{"compound": "Ca₃Co₂IrO₉", "space_group": "C2, No. 5", "method": "ML-r2SCAN+U", "modulus of rigidity [GPa]": 58}